Estimates from a network trained on simulations for materials that may not exist (not first-principles results)

| crystal | symmetry | system | method | result |
|---|---|---|---|---|
| Ta5Al4V5Si4 | P3m1 | - | ML-r²SCAN | position of the lowest plasmon resonance 20.2 eV |
| Sr6As2Ga12O27 | R3 | - | ML-r²SCAN | valence band DOS mass 15.7 m_0 |
| AlTaO(PO4)2 | P4/ncc | - | ML-r2SCAN+U and HSE06 | ionic permittivity 4.36 |
| BiCrSe3 | P21/m | calculated at 300 K | ML-r2SCAN+rVV10 | percentage contribution of tunneling to thermal conductivity 1.8 |